Surrogate-model predictions

When an orthorhombic Rh<sub>2</sub>O<sub>3</sub>(100)/monoclinic TaON(100) junction is calculated with ML-predicted r2SCAN+rVV10, the work of separation is 3 J/m².
When an orthorhombic PdSi(111)/hexagonal Ti<sub>2</sub>GaC(0001) junction is calculated with ML-predicted r2SCAN+rVV10, the work of separation is 4.5 J/m².
When a hexagonal GaN(11-20)/tetragonal MgAs<sub>4</sub>(100) junction is calculated with ML-predicted r2SCAN+rVV10, the work of separation is 0.7 J/m².
We ran ML-predicted r2SCAN+rVV10 on a cubic ScAl<sub>3</sub>(111)/trigonal BaMg<sub>2</sub>Bi<sub>2</sub>(0001) junction (remark: this method failed a lab check: work of separation) and found that its work of separation is 1.1 J/m².
When a monoclinic Pt<sub>3</sub>Si(10-1)/tetragonal SmSF(001) junction is calculated with ML-predicted r2SCAN+rVV10 (remark: this method failed a lab check: work of separation), the work of separation is 1.2 J/m².
We ran ML-predicted r2SCAN+rVV10 on Cu<sub>2</sub>O(111) (cuprite type) with a Rh(001) overlayer (remark: this method failed a lab check: a work of adhesion's change between two substrates) and found that its work of separation is 2.6 J/m².
We ran ML-predicted r2SCAN+rVV10 on a tetragonal V<sub>3</sub>B<sub>2</sub>(201)/tetragonal BaTiO<sub>3</sub>(110) junction (remark: this method failed a lab check: work of separation) and found that its work of separation is 2.3 J/m².
We ran ML-predicted r2SCAN+rVV10 on a δ-Ni<sub>2</sub>Si(001)/cubic Yb(100) junction and found that its work of separation is 3.1 J/m².
We ran ML-predicted r2SCAN+rVV10 on a tetragonal SrGa<sub>4</sub>(112)/fcc Ag(110) junction and found that its work of separation is 1.6 J/m².
We ran ML-predicted r2SCAN+rVV10 on a hexagonal Cd(10-10)/triclinic CaGe<sub>2</sub>O<sub>5</sub>(10-1) junction (remark: this method failed a lab check: work of separation) and found that its work of separation is 0.9 J/m².
We ran ML-predicted r2SCAN+rVV10 on an orthorhombic V<sub>2</sub>B<sub>3</sub>(010)/rhombohedral LiRhO<sub>2</sub>(0001) junction (remark: this method failed a lab check: work of separation) and found that its work of separation is 1.5 J/m².
We ran ML-predicted r2SCAN+rVV10 on a rock-salt ThSe(100)/fcc Cu(110) junction and found that its work of separation is 1.9 J/m².
We ran ML-predicted r2SCAN+rVV10 on Im-3m Ir3Ge7(100) on Pnma YCuS2(100) (remark: this method failed a lab check: work of separation) and found that its work of separation is 1 J/m².
When a tetragonal CrO<sub>2</sub>(110)/hexagonal Zr(10-11) junction is calculated with ML-predicted r2SCAN+rVV10, the work of separation is 5.3 J/m².
We ran ML-predicted r2SCAN+rVV10 on an AuCu3-type TmIn<sub>3</sub>(110)/tetragonal Ni<sub>3</sub>P(100) junction and found that its work of separation is 2.8 J/m².
When a hexagonal TaB<sub>2</sub>(10-11)/hexagonal MoTe<sub>2</sub>(0001) junction is calculated with ML-predicted r2SCAN+rVV10 (remark: this method failed a lab check: work of separation), the work of separation is 0.5 J/m².
We ran ML-predicted r2SCAN+rVV10 on an orthorhombic HfSi(001)/tetragonal TaP(103) junction and found that its work of separation is 2.5 J/m².
We ran ML-predicted r2SCAN+rVV10 on F-43m ZnSe(110) on F-43m GaN(110) and found that its work of separation is 0.8 J/m².
We ran ML-predicted r2SCAN+rVV10 on a cubic ScAl<sub>3</sub>(110)/rhombohedral RbHoS<sub>2</sub>(10-14) junction (remark: this method failed a lab check: work of separation) and found that its work of separation is 1.1 J/m².
We ran ML-predicted r2SCAN+rVV10 on a hexagonal Mg(10-11)/cubic NaCl(110) junction (remark: this method failed a lab check: work of separation) and found that its work of separation is 0.3 J/m².
We ran ML-predicted r2SCAN+rVV10 on an orthorhombic RuB<sub>2</sub>(100)/hexagonal Zr<sub>5</sub>Al<sub>3</sub>C(10-11) junction and found that its work of separation is 4.2 J/m².
We ran ML-predicted r2SCAN+rVV10 on LaOCl(001) (matlockite type) with a Fe(110) overlayer (remark: this method failed a lab check: a work of adhesion's change between two substrates) and found that its work of separation is 0.7 J/m².
When P63/mmc Os(10-10) on P63mc ZnO(10-10) is calculated with ML-predicted r2SCAN+rVV10 (remark: this method failed a lab check: work of separation), the work of separation is 2.3 J/m².
When I4/mmm Ba2ZrO4(110) on I4/mmm Rb2HgO2(001) is calculated with ML-predicted r2SCAN+rVV10, the work of separation is 0.3 J/m².
We ran ML-predicted r2SCAN+rVV10 on a hexagonal Ti<sub>2</sub>GaC(0001)/cubic V<sub>3</sub>Ge(100) junction and found that its work of separation is 4.2 J/m².
When P4132 Mo3Al2C(100) on P41212 SiO2(001) is calculated with ML-predicted r2SCAN+rVV10 (remark: this method failed a lab check: work of separation), the work of separation is 2.5 J/m².
When a monoclinic LuNbO<sub>4</sub>(110)/cubic CdTe(110) junction is calculated with ML-predicted r2SCAN+rVV10, the work of separation is 0.4 J/m².
We ran ML-predicted r2SCAN+rVV10 on a tetragonal La<sub>2</sub>O<sub>2</sub>Te(101)/tetragonal PrOCl(001) junction and found that its work of separation is 0.3 J/m².
We ran ML-predicted r2SCAN+rVV10 on a C15 YRh<sub>2</sub>(111)/rhombohedral RbTmS<sub>2</sub>(0001) junction (remark: this method failed a lab check: work of separation) and found that its work of separation is 0.4 J/m².
We ran ML-predicted r2SCAN+rVV10 on an orthorhombic Zr<sub>3</sub>AlN(021)/hexagonal CdS(10-10) junction (remark: this method failed a lab check: work of separation) and found that its work of separation is 2 J/m².
When a fcc Pd(100)/orthorhombic RbO(011) junction is calculated with ML-predicted r2SCAN+rVV10 (remark: this method failed a lab check: work of separation), the work of separation is 0.6 J/m².
When a hexagonal Tc(10-11)/rhombohedral AgScO<sub>2</sub>(01-12) junction is calculated with ML-predicted r2SCAN+rVV10 (remark: this method failed a lab check: work of separation), the work of separation is 2.2 J/m².